Estimates for ideal, clean interfaces

Formula  Functional  Remark  Work of separation [J/m²]
α-Ta(110) on top of orthorhombic LiC(101)  ML-r²SCAN+rVV10  this method failed a lab check: work of separation  3.1
tetragonal CoPt(100) on top of tetragonal K2HgO2(001)  ML-r²SCAN+rVV10  this method failed a lab check: work of separation  0.5
δ-Ni2Si(100) on top of antifluorite diiridium phosphide (110)  ML-r²SCAN+rVV10  -  3.6
spinel cobalt(II,III) oxide (100) on top of tetragonal Ca2ZnN2(001)  ML-r²SCAN+rVV10  -  2.2
ZrSi2-type hafnium digermanide (010) on top of cubic argon(111)  ML-r²SCAN+rVV10  this method failed a lab check: work of separation  0.2
Fm-3m Au(110) on Cmc21 K2S3(100)  ML-r²SCAN+rVV10  this method failed a lab check: work of separation  0.9
C2/m Nb2Se(001) on R-3m RbHoO2(10-11)  ML-r²SCAN+rVV10  this method failed a lab check: work of separation  0.9
tetragonal MnPd(001) on top of hexagonal tantalum diboride (10-12)  ML-r²SCAN+rVV10  -  4.4
Pt(111) on Mo2N(001) (anti-anatase structure)  ML-r²SCAN+rVV10  this method has passed no lab check, and failed one on pairs that react  4
orthorhombic Hf3AlN(021) on top of tetragonal barium orthostannate (001)  ML-r²SCAN+rVV10  this method failed a lab check: work of separation  1.4
orthorhombic chromium monoboride (111) on top of hexagonal niobium gallium carbide (0001)  ML-r²SCAN+rVV10  -  5.2
hexagonal strontium(10-11) on top of fluorite-type nickel disilicide (111)  ML-r²SCAN+rVV10  -  2.1
Fm-3m LuS(100) on P6/mmm VB2(10-12)  ML-r²SCAN+rVV10  -  2.5
orthorhombic AuSn4(001) on top of WC-type molybdenum phosphide (10-10)  ML-r²SCAN+rVV10  -  1.3
hexagonal chromium aluminum carbide (10-10) on top of tetragonal silver indium sulfide (101)  ML-r²SCAN+rVV10  this method failed a lab check: work of separation  1.4
CrB-type nickel monoboride (111) on top of β′-NbRu(101)  ML-r²SCAN+rVV10  -  4.5
tetragonal Ti4O5(001) on top of tetragonal Nb4N5(001)  ML-r²SCAN+rVV10  -  3.8
orthorhombic Ti3B4(001) on top of monoclinic tantalum triselenide (001)  ML-r²SCAN+rVV10  -  2.2
body-centered tetragonal indium(101) on top of cubic germanium(110)  ML-r²SCAN+rVV10  this method failed a lab check: work of separation  1.4
I41/amd YSi2(103) on P2/c LuTaO4(010)  ML-r²SCAN+rVV10  this method failed a lab check: work of separation  0.6
Fm-3m Fe3Al(110) on I-42d SiO2(100)  ML-r²SCAN+rVV10  this method failed a lab check: work of separation  2.4
tetragonal MnGa(001) on top of cubic Co2MnGa(110)  ML-r²SCAN+rVV10  -  4.2
tetragonal cadmium germanium arsenide (110) on top of β-ThCl4(101)  ML-r²SCAN+rVV10  -  0.3
hexagonal zinc(0001) on top of cubic hafnium nitride (100)  ML-r²SCAN+rVV10  -  1.8